Predictions of a model fitted to DFT for possibly hypothetical materials (not calculations)

According to ML-r²SCAN+rVV10, LaOI (P4/nmm) has a m<sub>h</sub> of 1.16 m_0.

At the ML-r²SCAN+rVV10 with HSE06 band edges level, MgWO<sub>4</sub>(−111) covered by V(110) shows a φ<sub>Bn</sub> of 0.72 eV.

At the ML-HSE06 level, Rb<sub>2</sub>U<sub>2</sub>W<sub>2</sub>O<sub>13</sub> (P-1) shows a predicted band-gap energy of 3.92 eV.

According to ML-DD-RSH-CAM, a B<sub>i</sub> center in CdB<sub>2</sub>C<sub>2</sub> (Cmce) (remark: further charges may be stable) has a donor level (+1/0) above E<sub>v</sub> of 0.88 eV.